Estimated by a model fitted to DFT

Task: estimate the ML-HSE06 hybrid DFT result for Na on Si's site next to interstitial Na in α-quartz SiO2 in P3221 (remark: shallow levels aren't counted).
Answer: transition level above valence band (0/-1) 2.46 eV